At the ML-PBE0 level, Na2TiO3 [Pca21] shows a formation energy per atom of -2.5 eV/atom. At the ML-r2SCAN+U+rVV10 level, V5O9 [P-1] shows a formation energy per atom of -2.5 eV/atom. At the ML-r2SCAN meta-GGA level, CrLiPt2 [P4/mmm, no. 123] shows a formation energy per atom of -0.5 eV/atom. According to ML-r2SCAN meta-GGA, MgMnZn2 [P-3m1, no. 164] has a formation energy per atom of -0.1 eV/atom. According to ML-r2SCAN meta-GGA, MoAgSi2 [P21, no. 4] has a formation energy per atom of -0.1 eV/atom. At the ML-r2SCAN+rVV10 level, Cs4CeTm11ZnTe21 [P-1, no. 2] shows a formation energy per atom of -1.6 eV/atom. At the ML-r2SCAN meta-GGA level, BaPdSbIn2 [P4/nmm, no. 129] shows a formation energy per atom of -0.8 eV/atom. According to ML-r2SCAN meta-GGA, Sr5Ga2Sb [I4/mcm, no. 140] has a formation energy per atom of -0.7 eV/atom.